A fitted model's guesses for materials that may not exist (not first-principles results):

| compound | symmetry | system | functional | remark | ionization energy [eV] |
|---|---|---|---|---|---|
| Ag2 O7 S1 Se1 | C2/c | (1 0 0)-oriented surface | ML-r2SCAN | - | 6.61 |
| Al1 Ba2 O4 | Pnma | (2 1 0)-oriented surface | ML-r2SCAN | - | 4.86 |
| B2 C2 Mg1 | Pbcm | (1 0 0)-oriented surface | ML-r2SCAN+rVV10 | - | 2.57 |
| Pr1 Te4 Tl1 | P4/nbm | (1 0 1)-oriented surface | ML-r2SCAN | 4f levels left out | 4.57 |
| B4 La1 O12 Tl3 | R32 | (0001)-oriented surface | ML-r2SCAN | - | 6.44 |
| Hf1 O4 Rb2 Sr1 | I-42m | (1 0 0)-oriented surface | ML-r2SCAN | - | 4.01 |
| Ge1 O7 W2 | C2/c | (1 3 0)-oriented surface | ML-r2SCAN+U | - | 6.48 |
| At1 Ga1 | P-3m1 | (0001)-oriented surface | ML-r2SCAN+D4 | - | 4.78 |
| Ba1 Mn1 Te2 | P6_3/mcm | (0001)-oriented surface | ML-r2SCAN+rVV10 | - | 4.87 |
| O24 Rh1 Sc7 Tl8 | P-1 | (0 2 -3)-oriented surface | ML-r2SCAN+U | - | 5.81 |
| O10 Rb2 Sn3 Y2 | P2_1/c | (1 0 0)-oriented surface | ML-r2SCAN+U+rVV10 | - | 3.89 |
| Ca2 Co1 F6 | P-6 | (11-20)-oriented surface | ML-r2SCAN+U | - | 6.27 |
| Am1 Ca1 Mg1 O6 Ta1 | Pc | (0 1 1)-oriented surface | ML-r2SCAN | - | 3.30 |
| Ba3 Ga1 P1 Se3 | Pmc2_1 | (0 1 0)-oriented surface | ML-r2SCAN | - | 3.63 |
| strontium monoselenide (SrSe) | Fm-3m | (1 0 0)-oriented surface | ML-r2SCAN | - | 4.75 |
| Po1 S1 Sn2 | P2_1/m | (1 0 0)-oriented surface | ML-r2SCAN+rVV10 | - | 4.35 |